Estimates, from a fitted model

# ML-estimated elastic modulus [GPa]; ML-estimated Debye temperature Θ_D [K]; ML-estimated shear modulus [GPa]; ML-estimated bulk modulus [GPa]; ML-estimated formation enthalpy [eV/at.]
Hf0.21Nb0.79B2 (space group P6/mmm) | 541 799 225 280 -0.80
Hf0.9Ta0.1C0.94 | 460 550 197 249 -1.08
SmMn2Si1.47Ge0.53 | 170 416 72 103 -0.61
Bi2Pd5 | 90 196 31.3 134 -0.31
Lu2Yb2La2Si6O21 (space group C2/m) | 180 466 63 145 -3.54
VTiTa | 110 243 40.0 142 -0.03
Sr2ErReCl6 (space group Fm-3m) | 41 197 15.5 37.7 -2.15
Cu2Ga0.16Ge0.84Se3 | 57 243 22.5 50 -0.32
Yb3Mg5 | 46 233 19.2 32.8 -0.14
Se4N2O5 (space group I4cm) | 30 211 11.8 19.6 -0.32
Ta0.9Fe0.1 (space group R-3m) | 220 272 79 208 -0.03
IrV8Ti2C9 | 370 691 149 256 -0.62
Ti0.05W0.95C | 619 641 277 390 -0.22
Y2Si5 | 130 453 51 90 -0.51
Ti4Ni3CaO12 | 260 658 105 206 -2.71
NbNd2LaO7 | 170 417 67 124 -3.57
HoS0.99O0.01 | 130 264 52 100 -2.27
Sm1.96Nd0.04O3 | 150 369 57 144 -3.78
Bi3.8In0.2Au2O9 | 75 225 28.7 67 -0.93
Ti0.39Ta0.61C (space group Fm-3m) | 534 676 226 308 -0.89
Ni0.65Ta0.11V0.24C0.4Ir0.6 | 280 348 106 281 -0.26
Nb0.99Ta0.01C0.964 | 480 782 203 298 -0.73
Dy2.15CoMg2.85 | 65 252 25.2 51 -0.15
Er2Yb2Sc2Si6O21 | 200 535 70 159 -3.53
Os4Sb6.75Sn5.25 | 150 262 58 113 -0.13
Al0.752Ga0.048Co6.32O0.88 | 190 419 71 179 -0.39
Ni0.06Ge0.94 (space group Fm-3m) | 100 315 37.9 75 0.01
Fe2.81Ge1.19N0.95 | 190 400 73 176 -0.16
LaSi0.2Ni4.8 | 170 369 61 140 -0.30
V4AlC2.421Se0.269 | 310 701 131 195 -0.59
SB2 | 280 911 121 128 -0.43
V2Ti2B3N | 480 910 206 260 -1.13